The following values are all machine-learning estimates of the named functional's results, rather than calculations or measurements. Some random noise has been added.

With exchange and correlation described by ML-HSE06 hybrid DFT, the E_bind (positive if bound) for neutral defects for a Ni–C defect pair (Ni_Ga–C_O) in monoclinic Ga2O3 is 0.9 eV.
Result for Tl(0001) on BaWO₄(001) (scheelite structure) with P at a dose of 6.3e14 cm^-2 where the two meet (remark: not checked against measurements), ML-r2SCAN meta-GGA level, relaxed work of adhesion: 0.1 J/m².
For a zinc interstitial defect adjacent to a sulfur interstitial defect (Znᵢ–Sᵢ) in alpha-Al₂O₃ (R3̄c, #167), the E_bind (positive means attraction) for neutral pair from neutral constituents at the ML-HSE06 hybrid DFT level of theory is 3.6 eV.
Estimated segregation energy (minimum dopant energy over interface sites minus its energy within the semiconductor) for C substituting for Ge at the Ge(100) face beneath a layer of a-Lu₀.₈Nb₀.₂O₁.₇ (remark: an idealized interface; a learned potential made the glass) (ML-r2SCAN meta-GGA): -0.5 eV.
The ML-HSE06 hybrid DFT functional places the binding energy (energy released on pairing) for neutral pair from neutral constituents for interstitial Cu next to interstitial O in Si2N2O (Cmc21) at 3.2 eV.
If you need the binding energy (positive if they attract) (between neutral defects) for the (Hf_Zn + Nb_Zn) complex in zinc-blende ZnSe (F-43m), ML-HSE06 hybrid DFT gives 1.2 eV.
The ML-HSE06 hybrid DFT functional places the pairing energy for neutral defects (energy cost of separating the pair) for a vacancy of O next to interstitial Co in Si2N2O (Cmc21) at 3.57 eV.
With exchange and correlation described by ML-r2SCAN meta-GGA, the segregation energy for a single Au interstitial at the Si(111) face beneath a layer of Li (remark: an idealized interface) is about -3.5 eV.
The predicted relaxed work of separation (cost per unit area of detaching the film, with the impurity on the more favourable face) for Co(0001) in contact with Al-ended Ti₂AlC(0001) (211 MAX structure) across an interface containing 6.9 S atoms per square nanometre (remark: not checked against measurements), using ML-r2SCAN meta-GGA, is 1.2 J/m².
For the relaxed separation work of an interface holding 3/4 ML of B between Au(111) and AlF₃(011̄2) (rhombohedral trifluoride structure) (remark: not checked against measurements), ML-r2SCAN meta-GGA yields 0.11 J/m².
With exchange and correlation described by ML-HSE06 hybrid DFT, the binding energy (positive if they attract) (between neutral defects) for substitutional Te next to interstitial Pd in silicon (Si) is 0.4 eV.
According to ML-HSE06 hybrid DFT, the binding energy (positive if they attract) (between neutral defects) for a missing Ga atom complexed with Pt incorporated on the Zn sublattice (VGa–PtZn) in InGaZnO4 (P2/m, monoclinic, ordered alloy phase) equals 3.4 eV.
ML-HSE06 hybrid DFT predicts the binding energy (positive if they attract) (between neutral defects) for a Cu–Zr defect pair ($\mathrm{Cu_{i}}$–$\mathrm{Zr_{Y}}$) in C-type yttrium sesquioxide to be 0.4 eV.
